Approximate values from a learned model for possibly hypothetical materials (not simulated directly)

At the ML-r2SCAN+rVV10 level, WK2S4 [Pnma, orthorhombic] (calculated at 300 K) shows an isotopically pure lattice thermal conductivity of 0.48 W/(m K).

At the ML-r²SCAN level, C10H8Hg2N6S4 [C2/c, monoclinic] shows a mean lattice thermal conductivity with one isotope of each element at 300 K by the Boltzmann equation in r2SCAN of 0.88 W/(m K).

At the ML-r2SCAN+rVV10 level, CdB4P4Te [I-4] (temperature: 300) shows a mean lattice thermal conductivity with one isotope of each element at 300 K by the Boltzmann equation in r2SCAN of 18.8 W/(m K).

At the ML-r²SCAN level, AlAsO4 [I41md, tetragonal] shows a mean lattice thermal conductivity with one isotope of each element at 300 K by the Boltzmann equation in r2SCAN of 28.1 W/(m K).